Estimates, from a fitted model

# ML-estimated smallest direct gap [eV]; ML-estimated energy of formation [eV/atom]; ML-estimated band gap E_g [eV]
Er2MoS6 1.51, -1.5, 1.49
LiNaS 4.59, -1.4, 4.03
NaGaSe2 2.75, -1.0, 2.93
Ca2NiTe2Ag2Se2 0.79, -0.9, 0.71
GeS0.8Se0.2 1.49, -0.34, 1.46
Sr2GeS4 3.57, -1.6, 3.11
BAs0.03N0.97 5.54, -1.3, 5.24
As3BFeO11Rb 3.21, -1.8, 2.76